formula & method & remark & predicted Tauc gap [eV] \\
\hline
amorphous Si95Ni5 oxide & ML-r2SCAN with HSE06's shift & a learned potential made the glass; this method failed a lab check & 6.45 \\
ZrSbTeSe glass (atomic ratio Zr:Sb:Te:Se = 64:4:17:15) & ML-r2SCAN with HSE06's shift & a learned potential made the glass; this method failed a lab check & 2.54 \\
Si27.9B6.7Al2.6O49N13.8 glass & ML-r2SCAN with HSE06's shift & a learned potential made the glass; this method failed a lab check & 5.80 \\
Ge23Si6Ti4.3O66.7 glass & ML-r2SCAN with HSE06's shift & a learned potential made the glass; this method failed a lab check & 5.11 \\
LaGeSe glass (atomic ratio La:Ge:Se = 57:8:35) & ML-r2SCAN with HSE06's shift & a learned potential made the glass; this method failed a lab check & 2.31 \\
amorphous La48Hf34Mo18 oxynitride with 25% N & ML-r2SCAN with HSE06's shift & a learned potential made the glass; this method failed a lab check & 3.43 \\
amorphous Ti39Al37Si24 oxide & ML-r2SCAN with HSE06's shift & a learned potential made the glass; this method failed a lab check & 4.35 \\
Hf33.1Lu4.7La1.6O30.3N30.3 glass & ML-r2SCAN with HSE06's shift & a learned potential made the glass; this method failed a lab check & 3.22 \\
amorphous As15P62Sb23 & ML-r2SCAN with HSE06's shift & a learned potential made the glass; this method failed a lab check & 0.66 \\
Hf26.7Si5.8Na1.7O65.8 glass & ML-r2SCAN with HSE06's shift & a learned potential made the glass; this method failed a lab check & 5.64 \\
Al28.1Si7.6Hf2.3O62 glass & ML-r2SCAN with HSE06's shift & a learned potential made the glass; this method failed a lab check & 6.05 \\
amorphous Ga5Ge52Se43 & ML-r2SCAN with HSE06's shift & a learned potential made the glass; this method failed a lab check & 0.66 \\
Si11.3Al9.3Ti8W4.7O66.7 glass & ML-r2SCAN with HSE06's shift & a learned potential made the glass; this method failed a lab check & 4.36 \\
Sc17.7Ta13.3Hf3.1O65.9 glass & ML-r2SCAN with HSE06's shift & a learned potential made the glass; this method failed a lab check & 4.93 \\
amorphous Ca53Si24Al23 oxide & ML-r2SCAN with HSE06's shift & a learned potential made the glass; this method failed a lab check & 5.71 \\
GeSiSe glass (atomic ratio Ge:Si:Se = 29:21:50) & ML-r2SCAN with HSE06's shift & a learned potential made the glass; this method failed a lab check & 1.23 \\
amorphous Si58Sr28B14 oxide & ML-r2SCAN with HSE06's shift & a learned potential made the glass; this method failed a lab check & 6.45 \\
GeAsSeS glass (atomic ratio Ge:As:Se:S = 9:21:51:19) & ML-r2SCAN with HSE06's shift & a learned potential made the glass; this method failed a lab check & 1.82 \\
Ga21.9Ta15.2O47.2N15.7 glass & ML-r2SCAN with HSE06's shift & a learned potential made the glass; this method failed a lab check & 3.74 \\
Al18La11.9Hf8.4O61.7 glass & ML-r2SCAN with HSE06's shift & a learned potential made the glass; this method failed a lab check & 5.80 \\
amorphous H51Al26Y23 oxide & ML-r2SCAN with HSE06's shift & a learned potential made the glass; this method failed a lab check & 5.92 \\
InPTe glass (atomic ratio In:P:Te = 23:18:59) & ML-r2SCAN with HSE06's shift & a learned potential made the glass; this method failed a lab check & 0.78 \\
amorphous Si63Ti37 oxide & ML-r2SCAN with HSE06's shift & a learned potential made the glass; this method failed a lab check & 4.72 \\
In19.1Ga9.2Sn4.4W4O63.3 glass & ML-r2SCAN with HSE06's shift & a learned potential made the glass; this method failed a lab check & 3.06 \\
GaSiTe glass (atomic ratio Ga:Si:Te = 7:28:65) & ML-r2SCAN with HSE06's shift & a learned potential made the glass; this method failed a lab check & 1.15 \\
Sn23.8Hf8.2Zn2O66 glass & ML-r2SCAN with HSE06's shift & a learned potential made the glass; this method failed a lab check & 2.88 \\
amorphous Zr94Y6 oxynitride with 22% N & ML-r2SCAN with HSE06's shift & a learned potential made the glass; this method failed a lab check & 3.56 \\
Si23.1B10.3Al7.8O29.4N29.4 glass & ML-r2SCAN with HSE06's shift & a learned potential made the glass; this method failed a lab check & 5.11 \\
amorphous W22Te78 & ML-r2SCAN with HSE06's shift & a learned potential made the glass; this method failed a lab check & 1.00 \\
amorphous Pb44Ni33Ga23 oxide & ML-r2SCAN with HSE06's shift & a learned potential made the glass; this method failed a lab check & 2.88 \\
Ta18.3La9.8Bi4.6O67.3 glass & ML-r2SCAN with HSE06's shift & a learned potential made the glass; this method failed a lab check & 4.49 \\
amorphous P26Te62S12 & ML-r2SCAN with HSE06's shift & a learned potential made the glass; this method failed a lab check & 0.63 \\